Rough figures, taken from calculations and perturbed at random.

System: the Re_Mo–V_Mo pair in molybdenite (molybdenum(IV) sulfide) (P63/mmc) (remark: the donor level of Re_Mo is probably too deep); functional: approximate HSE06; pair binding energy for neutral defects (positive = bound): 1.04 eV.
When Pt2Ge on diamond(001) (remark: this method failed its lab check) is treated with approximate r2SCAN with HSE06 band edges, the n-type Schottky barrier height is about 4.74 eV.
Q: What is the approximate HSE06 E_m along [0 1 0] for tin diffusing interstitially in aluminium oxide (Al2O3) (C2/m, θ-phase, q = 0)? A: 1.02 eV.
Density functional theory with approximate HSE06 puts the (+1/0) CTL above the VBM for the C_Ge–H_i pair in alpha-germanium (remark: at or just beyond a band edge in HSE06) at about 0.20 eV.
[approximate r2SCAN (Ansatz, on a learned potential's structure, mesh ang: 45)] The E_seg per defect for a Σ17(530) grain boundary in Mo, second form, with its roomy atom taken out and its tight atom taken out is -2.91 eV.
The p-type Schottky barrier height obtained with approximate r2SCAN+rVV10 with HSE06 band edges for single-layer InSe contacted by V(100) (remark: the sheet didn't stay whole; this method failed a lab check: a barrier's change between two contacts, against spectra) is about 2.0 eV.
If you need the valence band offset ΔE_v (positive if lower in MgTe) for CdTe/MgTe on MgTe(001), approximate HSE06 + SOC gives about 0.60 eV.
Going by approximate r2SCAN (VASP, unrelaxed, cells: 2), the change in electron Schottky barrier height for P for Si in plane 5 (site 3, with 4 Si as neighbours) at a contact of amorphous Ti0.50(Si,Ge)0.50 on Si0.5Ge0.5, wide sample 4 should be about -0.38 eV.
In the approximate PBE0 description of the O_i–O_i pair in monoclinic zirconium oxide (remark: O_i–O_i(0) is lower with its parts further apart), the (+1/0) CTL above the VBM is about 0.83 eV.
Within the approximate r2SCAN approximation, the (+1/0) CTL above the VBM for Cu on Zn's site next to In on Zn's site in wurtzite ZnO (P63mc) takes the value 0.85 eV.
In the approximate r2SCAN description of tantalum diffusing interstitially in molybdenum(IV) sulfide (MoS2) (P63/mmc, bulk 2H, q = 0, unpaired electrons: 5) (remark: In r2SCAN a form with the displaced host atom further from the guest, or the host further rearranged, lies up to 0.6 eV below the lowest compact form; If the spin changes on the way, to 1 unpaired electrons, the barrier in r2SCAN could be as low as 1.76 eV; If the spin changes on the way, to 3 unpaired electrons, the barrier in r2SCAN could be as low as 1.78 eV), the upper limit on E_mig for 3D diffusion is about 3.5 eV.
According to approximate r2SCAN, the most negative segregation energy for Mg solute in Pd at 650 K equals about -0.13 eV.
The approximate r2SCAN prediction for the E_seg (from bulk Si) of As in place of Si at the interface of GaP on Si(001) (1.69×10¹⁴ per cm²) is -0.12 eV.
Modelling zinc sitting on gallium or indium sites where the In0.25Ga0.75N layer meets the underlying GaN(0001) (2.85 x 10^14 cm^-2) with approximate HSE06, one finds that the E_seg (relative to bulk In0.25Ga0.75N) is -0.03 eV.
Method: approximate r2SCAN; property: unrelaxed interfacial separation energy per unit area; structure: the Zr3Co/a-HfO2 interface (remark: a learned potential made the glass); value: about 3.3 J/m^2.
The value we adopt for the approximate HSE06 metastable (+1/0) CTL below the CBM of the N_C–H_i pair in 3C-carborundum is 1.8 eV.
With approximate r2SCAN, the minimum energy found with respect to the nearest pair for charge -2 and defect–defect distance 3.73 Å for the C_N–Ca_Ga pair in hexagonal gallium(III) nitride is -1.29 eV.
Turning to the Si0.5Ge0.5/Si(110) heterojunction with Pb on an interfacial Ge or Si site (1.19 x 10^14 cm^-2) (remark: the alloy is an ordered stand-in), the approximate HSE06 energy on the substitutional site in the first atomic layer of Si relative to the main interface site amounts to 0.0 eV.
